## R-3m CdCN2(01-12) on I-42d CuInSe2(101)
ML-r2SCAN+rVV10 with HSE06 band edges results
valence offset (film less substrate): -0.77 eV

## Fe2MoO12W2 (#15)
ML-r2SCAN+U results
bulk modulus: 39.4 GPa

## MgSnP2 (Pna21), neutral Sn vacancy, Sn-rich
ML-DFT-r2SCAN results
formation energy: 2.74 eV

## CuFSSr (#129)
ML-DFT-r2SCAN results
electronic permittivity: 4.88

## Bi3Ca3Rh (#64)
ML-DFT-r2SCAN results
estimated band gap: 0.00 eV

## Nb4O11Sr (#139), calculated at 300 K
ML-DFT-r2SCAN results
isotopically pure lattice thermal conductivity: 3.3 W/(m K)

## Ti2Cu4AlSb (P4/mmm), (113) surface
ML-DFT-r2SCAN results
work function: 4.29 eV

## Rb2PtS2(011) (Immm)/CaMg2Bi2(10-11) (P-3m1)
ML-r2SCAN+rVV10 results
remark: this method failed a lab check
work of separation: 0.50 J/m²